# Properties predicted by machine learning for real and hypothetical materials (not first-principles results)

Formula & Symmetry & Method & Remark & Result \\
\hline
amorphous Sn73S17In10 oxide & - & ML-r2SCAN with HSE06's shift & a learned potential made the glass; this method failed a lab check & estimated Tauc-plot optical bandgap 2.67 eV \\
Nb2TaPaSe3S3 & #1 & ML-r2SCAN+rVV10 & - & enthalpy of formation -1.32 eV/atom \\
Cd4Ti3MgLi & #164 & ML-DFT-r2SCAN & - & G 34.2 GPa \\
GaZr6N & #2 & ML-DFT-r2SCAN & - & estimated energy band gap 0.00 eV \\
Sn6Fe6Sc(10-11) slab & #191 & ML-DFT-r2SCAN & - & electron work function 4.45 eV \\
amorphous Si78Al14Sr8 oxynitride with 13% N & - & ML-DFT-r2SCAN & a learned potential made the glass & energy of formation (E_form) -2.69 eV/atom \\
Y(0001)/Li2O(111) & - & ML-r2SCAN+rVV10 & this method failed a lab check & reversible work per unit area to separate the interface into two free surfaces 0.68 J m-2 \\
LaF3 & #62 & ML-DFT-r2SCAN & - & high-frequency dielectric constant ε∞ (r2SCAN) 2.73 \\
Na5ClO4 & #31 & ML-r2SCAN+U & - & mh* 9.1 m_e \\
BaMgSe2O6(12-1) slab & #14 & ML-r2SCAN+rVV10 & - & surface formation energy 0.54 J m-2 \\
MgHfB2O6 & #186 & ML-DFT-r2SCAN & - & direction-averaged phonon thermal conductivity of the isotopically pure crystal at 300 K from the Boltzmann transport equation with r2SCAN 8.9 W m-1 K-1 \\
Sr2MnAs2O8 & #2 & ML-r2SCAN+U & - & mh* 20.2 m_e \\